Values estimated by a neural network for real and hypothetical materials (not calculations):

ML-r²SCAN gives Rb₂Zr₃OF₁₂ in R3̄m a mean electron mass of 19.3 electron masses.
ML-r²SCAN gives a (201̄)-oriented MnCr₄C₄ surface in C2/m a work function of 4.32 eV.
ML-r2SCAN+rVV10 gives a (101)-oriented Fe₄Ni₄N surface in I4/mmm a surface energy of 2.43 J/m².
ML-r2SCAN+rVV10 predicts that Zn₄TeSe₃ in P4̄3m (calculated at 300 K) has an isotopically pure lattice thermal conductivity of 14.4 W/(m K).
ML-GW (G0W0 from r2SCAN) gives CsNaTe in P4/nmm a predicted band gap of 3.85 eV.
ML-r2SCAN+rVV10 predicts that FeAs₄ in C2/c has a bulk modulus of 111 GPa.
ML-r2SCAN+rVV10 with HSE06 band edges predicts that HfO₂(100) (P4₂/nmc) with a Sc₃InN(100) (Pm3̄m) overlayer (remark: this method failed a lab check) has an electron barrier of 1.39 eV.
ML-r2SCAN+rVV10 with HSE06 band edges predicts that Lu vacancy in Li3LuAt6 in P312 (in the growth that favours it most) (remark: further charges may be stable) has a formation energy with Fermi level in mid gap of 0.66 eV.
ML-r2SCAN with hybrid band edges gives a-Hf₀.₆Si₀.₄O₁.₇₁N₀.₁₉ in contact with InGaP₂ (remark: a learned potential made the glass; this method failed a lab check) an electron barrier of 2.42 eV.
ML-r2SCAN on a learned potential's paths predicts that V migration by the vacancy mechanism in V6Ga5 in P3112 (path: the easiest) has a migration barrier of 1.38 eV.
ML-r2SCAN+rVV10 predicts that the ML WSi₂N₄/Ni(111) interface has a unrelaxed work of separation of 0.51 J/m².
ML-r2SCAN+rVV10 predicts that Al(001) on LiNbO₃(112̄0) (remark: this method failed a lab check) has a work of separation of 1.15 J/m².
ML-r²SCAN gives Ba₄La₂Co₃SO₁₃ in P1̄ a hole mass of 8.3 m_e.
ML-r²SCAN predicts that Ba4Mg2Ga2Bi3PbO15 in P3 has a shear modulus of 42.8 GPa.
ML-r²SCAN gives Bi₆MoO₁₂ in P1̄ a mean lattice thermal conductivity with one isotope of each element at 300 K by the Boltzmann equation in r2SCAN of 1.12 W/(m K).
ML-HSE predicts that a (101̄0)-oriented zinc telluride surface in P6₄22 (from the bulk band edges) has an ionization potential of 5.33 eV.
ML-r²SCAN predicts that BaNiO3 in P6322 has a shear modulus of 40.4 GPa.
ML-r2SCAN+rVV10 gives SrHfTeO6 in P312 a bulk modulus of 100 GPa.
ML-r²SCAN gives Cu₃BSe₄ in I4̄2m a plasma frequency of 3.29 eV.
ML-HSE predicts that YZn₂H₈Cl₇O₄ in Pc has an electronic permittivity of 2.58.
ML-GGA-PBEsol predicts that NbOs₆Ge₆ in I4mm has a resistivity at 300 K of 57 μΩ cm.
ML-r²SCAN gives N solute in Pd at 500 K a free energy of segregation to grain boundaries of -0.39 eV.
ML-HSE06+SOC gives the junction between ZnₓCd₁₋ₓS (x = 0.5) and MgSe on ZnSe(001) (remark: this method failed a lab check) a hole barrier from the first layer into the second of 0.11 eV.
ML-r2SCAN+rVV10 predicts that a (201)-oriented Cs₂ZnV₂O₇ surface in P4̄2₁m has an ionization potential of 5.74 eV.
ML-r2SCAN+U predicts that Li₃FeAl₂O₆ in C2/m (remark: without LO-TO splitting) has a top optical phonon of 694 cm⁻¹.
ML-r²SCAN gives a (001)-oriented SrCoN₃ surface in C2/m an ionization potential of 3.36 eV.
ML-r²SCAN predicts that a-SiO₂/(W,Ba)Ox/a-HfO₂ (W:Ba = 75:25 in the interlayer) (remark: a learned potential made the glass; this method failed a lab check; the HfO2 is largely crystalline) has a threshold shift of -0.631 V.
ML-r2SCAN+rVV10 with HSE06 band edges gives P2/c GdTaO4(001) on Fm-3m BaS(100) (remark: 4f levels left out) a valence offset (film less substrate) of -2.34 eV.
ML-r2SCAN+rVV10 with HSE06 band edges predicts that ZrSe₂(0001) (P3̄m1) with a Ni₂B(101) (I4/mcm) overlayer (remark: this method failed a lab check) has an electron barrier of 0.18 eV.
ML-HSE predicts that CuMgCoO₃ in C2 has an electronic permittivity of 5.12.
ML-r²SCAN gives Lu₂InGa₃ in P3m1 a shear modulus of 54 GPa.
ML-r2SCAN and r2SCAN+rVV10 predicts that bismuth dioxide in P2₁ has an electronic permittivity of 6.37.